Estimated by a model fitted to DFT

ML-predicted HSE06 gives a nearest-neighbor pair of interstitial Na and Si replacing a Zn atom in zinc-blende ZnTe a binding energy (positive if they attract) (between neutral defects) of 0.69 eV.
ML-estimated HSE06 gives a Zr_W substitution beside substitutional molybdenum on the tungsten sublattice in 2H-WS2 an association energy for Mo_W(0) + Zr_W(0) → Mo_W–Zr_W(0) of -0.1 eV.
ML-estimated HSE06 gives Ni at an interstitial site adjacent to the Ba-on-Zr substitution in baddeleyite (ZrO2) a binding energy (attraction positive) for Ba_Zr(0) + Ni_i(+2) → Ba_Zr–Ni_i(+2) of 0.53 eV.
surrogate HSE06 gives tungsten substituting for indium beside calcium replacing an indium atom in bixbyite In2O3 [Ia-3] a binding energy for Ca_In(-1) + W_In(+3) → Ca_In–W_In(+2) of 1.35 eV.
ML-estimated HSE06 gives substitutional yttrium on the gallium sublattice paired with a gallium vacancy in β-Ga2O3 [C2/m] a binding energy of the -1 complex of 0.43 eV.
ML-predicted HSE06 predicts that As at a site normally held by Ga as a nearest neighbour of the Cu_Ga substitutional defect in CuAu-I ordered InGaAs2 [P-4m2] (an ordered alloy) has a Fermi-level-dependent binding energy at the valence band's top of 0.79 eV.
estimated HSE06 hybrid DFT predicts that a complex of interstitial vanadium and interstitial Li in anatase (TiO2) has a pair binding energy (isolated defects minus complex) for Li(i) (q = +1) + vanadium(i) (q = +2) → (Li(i)-vanadium(i)) (q = +3) of -0.11 eV.
ML-predicted HSE06 predicts that the nearest-neighbour pair of a single K interstitial and a single K interstitial in θ-Al2O3 [C2/m] has a Fermi-level-dependent binding energy at the conduction band's bottom of 0.93 eV.
surrogate HSE06 gives interstitial Cr next to interstitial N in monoclinic HfO2 [P21/c] a reaction energy gain for Cr_i(+3) + N_i(+1) → Cr_i–N_i(+4) of -0.21 eV.
ML-predicted HSE06 gives a complex of antimony replacing a tin atom and a C_i interstitial in rutile SnO2 a reaction energy gain for Sb_Sn(+1) + C_i(+2) → Sb_Sn–C_i(+3) of -0.43 eV.
surrogate HSE06 gives Bi on Ge's site next to interstitial O in germanium a neutral binding energy of 0.01 eV.
ML-predicted HSE06 gives a nearest-neighbor pair of gallium replacing a beryllium atom and fluorine on the oxygen site in wurtzite BeO a Fermi-level-dependent binding energy at the valence band's top of -1.02 eV.
surrogate HSE06 gives a single O interstitial paired with As occupying one N site at nearest-neighbour distance in wurtzite GaN a binding energy of the 0 complex of 0.08 eV.
surrogate HSE06 gives Au substituting for Si next to Si substituting for C in 4H-SiC a reaction energy gain for Au_Si(-1) + Si_C(0) → Au_Si–Si_C(-1) of 1.42 eV.
ML-predicted HSE06 predicts that a V_C vacancy next to a Cr interstitial in diamond (C) has a binding energy of the 0 complex of 7.61 eV.
ML-predicted HSE06 gives Mg on the Si site next to Zn replacing a Hf atom in hafnon, HfSiO4 a pair binding energy for a Fermi level at the valence band's top of 0.83 eV.
estimated HSE06 gives the 1NN complex of P at a site normally held by Si with B on the Si sublattice in zinc-blende SiGe (an ordered alloy) a pair binding energy (B_Si(-1) + P_Si(+1) → B_Si–P_Si(0)) of 0.28 eV.
estimated HSE06 predicts that the 1NN complex of the O_P substitutional defect with Ti occupying one In site in zinc-blende InP [F-43m] has a binding energy (positive if they attract) (between neutral defects) of 0.61 eV.
ML-predicted HSE06 predicts that Zn substituting for Si paired with an extra, interstitial Mn atom in diamond cubic Si [Fd-3m] has a binding energy (positive if they attract) (Zn_Si(-2) + Mn_i(+1) → Zn_Si–Mn_i(-1)) of 1.5 eV.
estimated HSE06 gives a complex of substitutional K on the Hf sublattice and a Na atom occupying a Zr site in HfZrO4 [Pc] (an ordered alloy) a binding energy (positive if they attract) (between neutral defects) of 1.81 eV.
ML-HSE06 gives the Zr_B-Cr_i complex in cubic BN a fixed-charge binding energy (q = +3) of -0.9 eV.
ML-predicted HSE06 predicts that a complex of a vacancy on the Si sublattice and N substituting for O at nearest-neighbour separation in α-quartz SiO2 has a charge-neutral pair binding energy of 3.3 eV.
surrogate HSE06 predicts that a nearest-neighbor pair of a Cu_i interstitial and carbon at an oxygen site in zincite (ZnO) has a binding energy (positive if they attract) (C_O(-1) + Cu_i(+1) → C_O–Cu_i(0)) of 1.24 eV.
ML-predicted HSE06 predicts that Ca on Ga's site next to Li on In's site in InGaZnO4 [P2/m] (an ordered alloy) has a charge-conserving binding energy for Ca_Ga(0) + Li_In(0) → Ca_Ga–Li_In(0) of 1.11 eV.